Neural-network predictions for possibly hypothetical materials.

Calculations on glassy Si0.42Se0.58 with ML-hybrid DFT (HSE06) (remark: a learned potential made the glass) yield a predicted band gap (tail states excluded) of 2.73 eV.
With ML-r2SCAN+D3, we obtain for amorphous As29Si18Se36S17 (remark: a learned potential made the glass) a predicted band gap (tail states excluded) of 2.03 eV.
With ML-hybrid DFT (HSE06), we obtain for amorphous Sb96Al4 oxynitride with 31% N (remark: a learned potential made the glass) a predicted electronic gap counting tail states of 2.57 eV.
With ML-DFT (r2SCAN), we obtain for glassy SiMgTiOxNy (Si:Mg:Ti = 47:40:13, O:N = 69:31) (remark: a learned potential made the glass) a predicted electronic gap counting tail states of 2.31 eV.